Surrogate-model predictions for materials that may not exist

ML-r2SCAN with HSE06 band edges run on triclinic C10H14CdN8O2 (No. 2), molybdenum on the hydrogen site (remark: further charges may be stable) finished: (+/0) defect level above the top of the valence band = 2.7 eV
ML-HSE06 run on orthorhombic distrontium cuprate (Sr2CuO3) (No. 62), oxygen self-interstitial (remark: further charges may be stable) finished: (+/0) defect level above the top of the valence band = 0.3 eV
ML-DD-RSH-CAM run on Y2OSe2 (P21/c), Se vacancy (remark: further charges may be stable) finished: (+/0) defect level above the top of the valence band = 2.7 eV
ML-HSE06 run on orthorhombic AlGa2N3 (No. 44), gadolinium on the gallium site (remark: further charges may be stable; 4f levels left out) finished: (+/0) defect level above the top of the valence band = 0.1 eV
ML-DD-RSH-CAM run on orthorhombic GeO4Sn (No. 65), antimony on the germanium site (remark: further charges may be stable) finished: (+/0) defect level above the top of the valence band = 4.3 eV
ML-HSE06 run on monoclinic As10Cd3Ge5Zn2 (No. 9), arsenic antisite on the cadmium site (remark: further charges may be stable) finished: (+/0) defect level above the top of the valence band = 0.6 eV
ML-r2SCAN+rVV10 with HSE06 band edges run on monoclinic BRbSe3 (No. 14), phosphorus on the selenium site (remark: further charges may be stable) finished: (+/0) defect level above the top of the valence band = 0.5 eV
ML-r2SCAN with HSE06 band edges run on tetragonal Ag2BeHfS4 (No. 82), sulfur antisite on the hafnium site (remark: further charges may be stable) finished: (+/0) defect level above the top of the valence band = 0.6 eV
ML-r2SCAN with HSE06 band edges run on HgIn4As4Se (R3m), Se on As's site (remark: further charges may be stable) finished: (+/0) defect level above the top of the valence band = 0.3 eV
ML-r2SCAN+rVV10 with HSE06 band edges run on monoclinic GePdS3 (No. 12), chromium on the palladium site (remark: further charges may be stable) finished: (+/0) defect level above the top of the valence band = 0.7 eV
ML-r2SCAN with HSE06 band edges run on monoclinic aluminum tantalate (AlTaO4) (No. 12), tungsten on the tantalum site (remark: further charges may be stable) finished: (+/0) defect level above the top of the valence band = 4.0 eV
ML-HSE06 run on orthorhombic CdMgTe2 (No. 26), tellurium self-interstitial (remark: further charges may be stable) finished: (+/0) defect level above the top of the valence band = 0.4 eV